Estimates for ideal, clean interfaces

surrogate r2SCAN+rVV10 gives Ru2Si(010) deposited on Pd3S(001) a W_sep of 3.1 J/m2.
surrogate r2SCAN+rVV10 gives Mo3Te4(10-11) deposited on diiron boride (001) a W_sep of 1.9 J/m2.
surrogate r2SCAN+rVV10 predicts that I4/mcm Zr2Ni(101) on P63mc PbI2(0001) (remark: this method failed a lab check: work of separation) has a W_sep of 1 J/m2.
surrogate r2SCAN+rVV10 gives scandium monosilicide (010) deposited on distrontium silicide (010) (remark: this method failed a lab check: work of separation) a W_sep of 1.2 J/m2.
surrogate r2SCAN+rVV10 gives Pm-3m SrMg(111) on P213 CoSi(111) a W_sep of 3 J/m2.
surrogate r2SCAN+rVV10 predicts that calcium(110) deposited on sodium sulfide (110) (remark: this method failed a lab check: work of separation) has a W_sep of 0.6 J/m2.
surrogate r2SCAN+rVV10 predicts that Cmcm ZrSi2(001) on Cmce Bi2TeO6(010) (remark: this method failed a lab check: work of separation) has a W_sep of 3 J/m2.
surrogate r2SCAN+rVV10 predicts that barium antimonate (11-20) deposited on magnesium hydride (100) has a W_sep of 1.7 J/m2.
surrogate r2SCAN+rVV10 gives osmium(0001) deposited on pentamolybdenum trisilicide (100) a W_sep of 5 J/m2.
surrogate r2SCAN+rVV10 predicts that yttrium diboride (10-11) deposited on lithium iodide (110) (remark: this method failed a lab check: work of separation) has a W_sep of 0.8 J/m2.
surrogate r2SCAN+rVV10 predicts that pentavanadium trisilicide (100) deposited on tetragonal molybdenum dioxide (100) has a W_sep of 3.3 J/m2.
surrogate r2SCAN+rVV10 gives lithium niobite (0001) deposited on potassium antimonide (0001) a W_sep of 1 J/m2.